Crystal, Symmetry, System, Theory, Remark, Result
Lu2ZnS4, "Fd-3m, No. 227", -, "ML-r2SCAN+rVV10, quasi-harmonic to first order", -, direction-averaged linear expansion coefficient α_L(300 K) computed with the r2SCAN functional 7.8 10⁻⁶/K
Zn2GeSnN4(010), "Pmn21, No. 31", -, ML-r2SCAN, -, ionisation energy 5.50 eV
Ir4Ge3, "Cmcm, No. 63", -, ML-r2SCAN, -, enthalpy of formation -0.13 eV atom⁻¹
BeGaAlO4(011), "I212121, No. 24", -, ML-r2SCAN, -, ionisation energy 6.56 eV
SrLaAgSeS2, "Cmcm, No. 63", -, ML-r2SCAN+rVV10, -, hole effective mass 1.26 m₀
tetragonal copper gallium diselenide (110) with a rhombohedral Ba3As2O8(01-12) overlayer, -, -, ML-r2SCAN+rVV10 with HSE06 band edges, -, valence band offset of Ba3As2O8 with respect to CuGaSe2 -3.38 eV
melt-quenched amorphous Se0.76Ga0.15Si0.09, -, -, an ML model of a learned potential, -, mass density ρ_m 4.02 g/cm^3
melt-quenched amorphous Sr0.7La0.16Zn0.1Hf0.04O1.12, -, -, ML-r2SCAN+rVV10, a learned potential made the glass, material density 5.02 g/cm^3
SmAg3Te3, "R-3, No. 148", -, ML-r2SCAN and r2SCAN+rVV10, -, high-frequency dielectric constant ε_∞ 10.2
ZrRu4Sn3, "I4/mmm, No. 139", -, ML-r2SCAN, -, Drude plasma energy ħΩ_p 2.60 eV
K3NaTe2, Ibam, -, ML-r2SCAN+rVV10, -, hole effective mass 4.0 m₀
junction between In0.375Al0.625As0.375P0.625 and In0.25Ga0.75As0.75Sb0.25 grown on In0.375Al0.625As(001), -, -, ML-HSE06 with spin–orbit coupling, this method failed a lab check, conduction band offset of In0.25Ga0.75As0.75Sb0.25 with respect to In0.375Al0.625As0.375P0.625 -0.44 eV
KNdS2, "R-3m, No. 166", Ac atom occupying a Nd lattice site (Ac_Nd), ML-r2SCAN+rVV10 with HSE06 band edges, further charges may be stable; 4f levels left out, (+/0) CTL above the VBM 0.05 eV
Ge, "P63/mmc, No. 194", Mn in dilute solid solution, ML-r2SCAN, -, solution enthalpy referenced to the pure solute element 1.06 eV
InScN2, "I-42d, No. 122", antisite N on the In sublattice (N_In), ML-r2SCAN with HSE06 band edges, further charges may be stable, (0/−) CTL above the VBM 2.13 eV
melt-quenched amorphous Zr0.57Bi0.27Ta0.16O1.95, -, -, ML-r2SCAN, a learned potential made the glass, total dielectric constant (electronic + ionic) 24.6
Ta3Nb2Ni3Pd2O17, "P21/c, No. 14", -, ML-r2SCAN, -, K_0 186 GPa
Mn2Si2O8(OH)2·H2O, "P-1, No. 2", -, ML-r2SCAN+U+rVV10, -, elastic shear modulus 38.3 GPa
Pmmn CuTe(001) on F-43m InSb(111)A, -, -, ML-r2SCAN+rVV10, this method failed a lab check, interface separation energy 0.34 J/m²
Mg3Ag2Zn5, "P-1, No. 2", "neutral missing Zn atom (v_Zn), Zn-rich limit", ML-r2SCAN, -, formation energy 0.48 eV
MgCaGe2As4, "P21, No. 4", -, ML-r2SCAN, -, enthalpy of formation -0.48 eV atom⁻¹
Mg2ZnO2Cl2, I4/mmm, -, ML-r2SCAN, -, predicted bandgap energy 3.69 eV
monolayer α-In2Se3 (tetrahedral In down) on TiS2, -, -, ML-r2SCAN+rVV10, -, unrelaxed W_sep 0.24 J/m²
Ti3ScGa2N2, P3m1, (01-12) surface, ML-RPBE, -, E_ads of NH2 (RPBE) -1.03 eV